Estimates, from a fitted model

# ML-estimated ε_0; ML-estimated electronic dielectric constant; ML-estimated band gap [electron-volts]; ML-estimated elastic modulus E [GPa]
Sr7F12Cl2, 7.5, 2.28, 8.93, 80
Sr2TiGe2O8, 20.6, 3.24, 4.34, 80
CaCo0.828Mn0.092Al0.16Si1.92O6 (C2/c), 8.4, 2.98, 3.74, 160
V3NaK5H3O12, 7.2, 2.82, 3.61, 38
In2BeO4, 11.2, 3.77, 3.60, 200
Nb2Ba2O7 (Cmc21, orthorhombic), 54, 4.29, 3.79, 130
YSr2SbO6 (R-3, rhombohedral), 16.5, 3.63, 4.17, 190
Ba5Sb1.94W0.06Nb2O15, 24.9, 4.28, 3.68, 160
VZnRbO4, 7.4, 2.99, 3.50, 45
ScYS3, 20.6, 6.8, 2.16, 90
BiAs0.75P0.25O4, 31.4, 4.50, 3.52, 100
MgAs2, 13.3, 8.7, 1.58, 52
CaGe2H2O4, 9.0, 3.52, 3.93, 51
Li2CuSb1.84P0.16O7, 10.2, 3.49, 2.88, 140
Hf0.85Ti0.15N1.2, 36.1, 9.4, 1.53, 360
GeTe0.95S0.05, 96, 37.0, 0.68, 53
ZnSr3O4, 13.1, 3.66, 4.23, 130
CsClO2, 5.7, 2.62, 3.53, 20
Cu3Rb9K5CsO10, 9.4, 3.16, 1.67, 34
La6Ce2Ti6O25, 48.6, 5.2, 3.37, 190
MgSr2F6, 8.7, 2.03, 10.55, 90
ZnSr2C2O7, 9.4, 2.89, 5.94, 90
Ca4NaH6Br3, 10.6, 3.71, 4.18, 55
Ta4Ca2Sr3O15 (P-3m1, trigonal), 33.9, 4.00, 4.24, 180
Ag2EuSe2O6, 10.4, 4.19, 2.74, 57
Bi3GdSr4O10, 19.6, 4.47, 3.21, 90
ZnNbNaO4 (P4322, tetragonal), 13.5, 3.77, 3.76, 120
CdAlSr2P3, 16.0, 8.4, 1.67, 90
Ba2Y0.06Tb0.94NbCe0.018O6.036 (I4/m), 40.4, 4.47, 3.77, 180
Rb2MgTiO4, 8.5, 2.89, 5.05, 65
SiTeH2O4, 7.5, 3.30, 4.07, 66
Eu3Ga6Fe2O15, 12.8, 3.86, 2.30, 140